LiAlC (P6$_{3}$mc), (11-20) surface plane, from the bulk band edges / ML-r²SCAN / valence band maximum below the vacuum level 4.1 eV
Dy$_{2}$V$_{12}$Ag$_{4}$Sn$_{13}$Au$_{2}$ (P4/mmm) / ML-r²SCAN (remark: 4f levels left out) / predicted band gap E$_{g}$ 0.0 eV
amorphous In77Sn12Zn11 oxide / ML-r²SCAN (remark: a learned potential made the glass) / static dielectric constant ε$_{0}$ 16
YBiNb2O8 (I-4m2), at 300 K / ML-r²SCAN / isotopically pure κ$_{ph}$ 2.3 W m⁻¹ K⁻¹
interface of Ga$_{0.125}$Al$_{0.875}$P with Ga$_{0.75}$In$_{0.25}$As, (001) orientation, at the in-plane lattice constant of GaAs / ML-HSE06 + spin-orbit coupling (remark: this method failed a lab check) / conduction band offset of In$_{0.25}$Ga$_{0.75}$As with respect to Al$_{0.875}$Ga$_{0.125}$P 0.0 eV
AgCu$_{2}$NbTe$_{4}$ (Cmc2$_{1}$) / ML-r²SCAN / predicted band gap E$_{g}$ 1.0 eV
Ra$_{2}$SiO$_{4}$ (Pnma) / ML-r2SCAN+rVV10, quasi-harmonic to first order / r2SCAN-calculated average linear thermal expansivity at T = 300 K 14 ×10⁻⁶ K⁻¹
tetragonal Fe$_{2}$B (101)/trigonal CaCd$_{2}$P$_{2}$ (10-11) / ML-r2SCAN+rVV10 with HSE06 band edges (remark: this method failed a lab check) / electron barrier height 0.7 eV
MgLa/ZnTe (001) Schottky contact / ML-r2SCAN with HSE06 band edges (remark: this method failed a lab check) / electron barrier height 0.6 eV
BaO (F-43m), (311) surface plane, from the bulk band edges / ML-r2SCAN+U / valence band maximum below the vacuum level 2.9 eV
amorphous As17Ga71S12 / ML-r2SCAN+D3 (remark: a learned potential made the glass) / energy of formation (E$_{form}$) -0.4 eV per atom
Zn$_{2}$Pt$_{3}$Sn (P-3m1) / ML-r²SCAN / formation energy per atom -0.5 eV per atom
Li3BaHoO4 (P-42m) / ML-r2SCAN and HSE06 / optical dielectric constant 3.4
RbAgSiTe$_{2}$Se (C222$_{1}$) / ML-r2SCAN+rVV10 / modulus of rigidity (G) 10 GPa
Hg0.1875Zn0.8125S0.125Te0.875/Al0.5Ga0.5Sb on GaSb(110) / ML-HSE06 + spin-orbit coupling (remark: this method failed a lab check) / valence band offset of Hg$_{0.1875}$Zn$_{0.8125}$S$_{0.125}$Te$_{0.875}$ with respect to Al$_{0.5}$Ga$_{0.5}$Sb -0.5 eV
SrBi$_{2}$Mg$_{2}$Si$_{3}$O$_{12}$ (I4$_{1}$/acd) / ML-HSE / predicted band gap E$_{g}$ 4.6 eV
hexagonal SrAg$_{5}$ (0001)/α-Zn$_{2}$SiO$_{4}$ (21-31) / ML-r2SCAN+rVV10 with HSE06 band edges (remark: this method failed a lab check) / electron barrier height 1.3 eV
AcAgSn (P-62m) / ML-r²SCAN / modulus of rigidity (G) 33 GPa
monolayer MoSe2 on ZrSiTe / ML-r2SCAN+rVV10 with HSE06 band edges (remark: this method failed a lab check) / electron barrier height 1.2 eV
ordered Cs$_{1.75}$Rb$_{0.25}$Ge$_{2}$O$_{3}$ (R32), (01-12) surface plane / ML-r²SCAN / surface energy 0.3 J/m²
SrCu$_{6}$Si$_{4}$ (P-6m2) / ML-r²SCAN / modulus of rigidity (G) 52 GPa
AgIn$_{2}$AsTe$_{4}$ (Fddd), (131) slab / ML-r2SCAN+rVV10 / E$_{vac}$ − E$_{F}$ 4.8 eV
AgMg (110) bonded to LaScO$_{3}$ (010) (orthorhombic perovskite structure) / ML-r2SCAN+rVV10 with HSE06 band edges / electron barrier height 2.3 eV
Ca$_{2}$MgTeO$_{6}$ (Aea2) / ML-r²SCAN (remark: without LO-TO splitting) / ω$_{max}$(Γ) 757 1/cm